Output of a DFT surrogate for real and hypothetical materials (not first-principles results).

We ran ML-r²SCAN on a (001)-oriented surface of Ag2SrBr4 [Pnma] and found that its ionization energy is 6.46 eV.
We ran ML-r²SCAN on a (101)-oriented surface of BeIn4Se7 [C2] and found that its ionization energy is 6.03 eV.
When the (0001) surface of AlSi2AsTe6 [R3] is calculated with ML-r²SCAN, the ionization energy is 5.34 eV.
We ran ML-r²SCAN on a (10-10)-oriented surface of aluminum phosphate (AlPO4) [P3_221] and found that its ionization energy is 8.26 eV.
When the (010) surface of IrGeAs3 [Pc] is calculated with ML-r²SCAN, the ionization energy is 5.15 eV.
We ran ML-r²SCAN on the (0001) surface of ZrMo3O8 [P-3m1] and found that its ionization energy is 6.29 eV.
We ran ML-r2SCAN+rVV10 on a (111)-oriented surface of potassium telluride (K2Te) [Pnma] and found that its ionization energy is 3.30 eV.
When a (100)-oriented surface of MgInB24C4 [Imm2] is calculated with ML-r²SCAN, the ionization energy is 4.61 eV.
We ran ML-r²SCAN on a (100)-oriented surface of Ba2Os3O8 [C2/m] and found that its ionization energy is 1.37 eV.
When a (100)-oriented surface of Cu16Si8PoSe16S7 [Pm] is calculated with ML-r2SCAN+rVV10, the ionization energy is 4.99 eV.
When a (10-14)-oriented surface of sodium aluminate (NaAlO2) [R-3m] is calculated with ML-r2SCAN+rVV10, the ionization energy is 5.26 eV.
When a (10-1)-oriented surface of La2WO6 [C2] is calculated with ML-r2SCAN+U, the ionization energy is 6.36 eV.
We ran ML-r²SCAN on a (100)-oriented surface of sodium bismuth titanate (NaBiTi2O6) [I4mm] and found that its ionization energy is 6.46 eV.
When a (0001)-oriented surface of NaMgScTeSe2 [R-3m] is calculated with ML-r²SCAN, the ionization energy is 2.39 eV.
We ran ML-r²SCAN on a (132)-oriented surface of Cs2AuPS4 [Cmmm] and found that its ionization energy is 4.48 eV.
When a (001)-oriented surface of CsBeF3 [Pnma] is calculated with ML-r2SCAN+rVV10, the ionization energy is 7.88 eV.
We ran ML-r²SCAN on the (111) surface of Sr15CaGe16O48 [Fm-3m] and found that its ionization energy is 5.34 eV.
We ran ML-r²SCAN on a (11-20)-oriented surface of CdInPSe [R3m] and found that its ionization energy is 5.71 eV.
When a (101)-oriented surface of molybdenum trioxide (MoO3) [Pnma] is calculated with ML-r²SCAN, the ionization energy is 8.74 eV.
We ran ML-r2SCAN+rVV10 on a (0001)-oriented surface of ZnZrSe3 [P-3m1] and found that its ionization energy is 6.09 eV.
When a (112)-oriented surface of magnesium selenate (MgSeO4) [Cmcm] is calculated with ML-r2SCAN+U, the ionization energy is 8.36 eV.
When a (011)-oriented surface of HfAu2SnSe4 [C222_1] is calculated with ML-r²SCAN, the ionization energy is 5.57 eV.
We ran ML-r2SCAN+rVV10 on a (0001)-oriented surface of TlAcSe2 [R-3m] and found that its ionization energy is 4.66 eV.
When the (011) surface of Pb2P2Se6 [P21/c] is calculated with ML-r2SCAN+rVV10, the ionization energy is 5.74 eV.